Estimates for ideal, clean interfaces

Crystal	Theory	Interfacial work of separation [J m-2]
P63/mmc Be(10-11) on I4/mmm TaNi2(001)	ML-estimated r2SCAN+rVV10	4.33
HfGe2(001) on top of VB2(10-11)	ML-estimated r2SCAN+rVV10	2.37
bcc W(100) on top of Ti3B4(001)	ML-estimated r2SCAN+rVV10	7.19
DyH2(110) on top of Cu3Al(100)	ML-estimated r2SCAN+rVV10	1.85